# A fitted model's guesses (not simulated directly)

| formula | symmetry | case | method | result |
|---|---|---|---|---|
| Ag2Sn3HgSe3S3 | Cm, #8 | 300 K | ML-r²SCAN | κL (isotopically pure) 0.43 W/m-K |
| BaCa2Y6O12 | P-6 | - | ML-r²SCAN | isotopically pure average lattice thermal conductivity at 300 K (r2SCAN, BTE) 3.15 W/m-K |
| Mn3UO6 | C2/c, #15 | - | ML-r²SCAN | isotopically pure average lattice thermal conductivity at 300 K (r2SCAN, BTE) 3.03 W/m-K |
| ordered BeSn0.5Si0.5As2 | I-4, #82 | 300 K | ML-r2SCAN+rVV10 | κL (isotopically pure) 39 W/m-K |